# Estimates from a network trained on simulations for real and hypothetical materials (not first-principles results)

Q: What does ML-r2SCAN give for a (5 1 1̄)-oriented surface of Y₆Ga₂S₃ (yttrium gallium sulfide) [No. 12]?
A: The surface energy per unit area is 0.83 J m-2.

Q: What does ML-r²SCAN+rVV10 give for a (1 0 1)-oriented surface of Ac₇NdNb₈O₃₂ (actinium neodymium niobium oxide) [No. 15]?
A: The surface energy per unit area is 1.05 J m-2.

Task: estimate the ML-r2SCAN result for a (0 3 1)-oriented surface of TaNb₃Mo intermetallic [No. 2].
Answer: surface energy per unit area 2.50 J m-2

Task: estimate the ML-r2SCAN result for a (1 1̄ 0)-oriented surface of Cu₂ZrO₄ (copper zirconium oxide) [No. 2].
Answer: surface energy per unit area 1.01 J m-2